compound, symmetry, functional, elastic stiffness constant C44 [GPa]
orthorhombic KNa2AuO2, "Pnnm, orthorhombic", ML-r2SCAN, 15